Estimates, from a fitted model

Cd3As1.62P0.38 shows an ML-estimated energy gap of around 0.18 electron volts.